Rough figures, taken from calculations and perturbed at random

[approximate HSE06] monoclinic HfO2, Y incorporated on the Hf sublattice adjacent to H in an interstitial position: transition level above valence band (+1/0) = 0.59 eV